Neural-network predictions for known or invented materials:

[ML-r²SCAN] PrIr2Sb2 in P4/nmm, (001) surface: surface energy = 1.03 J/m2
[ML-r2SCAN+rVV10] Cs3AsS3(210) slab in P2_13: surface energy = 0.31 J/m2
[ML-r2SCAN+rVV10] HfK4Te4(110) slab in P4_2/nmc: surface energy = 0.24 J/m2
[ML-r2SCAN+rVV10] STe4(100) slab in P4/m: surface energy = 0.22 J/m2
[ML-r²SCAN] Zr4RuO2 in P63/mmc, (10-10) surface: surface energy = 1.52 J/m2
[ML-r2SCAN+rVV10] TeSb5(012) slab in P2_1/m: surface energy = 0.34 J/m2
[ML-r2SCAN+rVV10] TlIn26P27 in F-43m, (111) surface: surface energy = 1.07 J/m2
[ML-r²SCAN] Ir3Co5(100) slab in Pm-3m: surface energy = 2.55 J/m2
[ML-PBEsol] Ni4Ge2SiB(10-1) slab in P2_1: surface energy = 1.45 J/m2
[ML-r²SCAN] Hf8Cu4Dy(100) slab in I4/mmm: surface energy = 1.89 J/m2
[ML-r2SCAN+rVV10] La4SnSbIr4(001) slab in P4/mbm: surface energy = 1.08 J/m2
[ML-r²SCAN] GaNbTi3(111) slab in P2_1/m: surface energy = 2.08 J/m2